GaAs (F-43m), Ga and As on each other's sites, charge: 0
functional: ML-r2SCAN+rVV10
energy to exchange two nearby atoms: 2.24 eV